At the ML-r²SCAN and r²SCAN+rVV10 level, trigonal Cl9Fr3Y2 (space group P-3m1) shows an ε_inf of 2.85.
At the ML-DFT (r2SCAN) level, LaTaO4 (space group C2/m) shows a r2SCAN-calculated ε_inf of 4.09.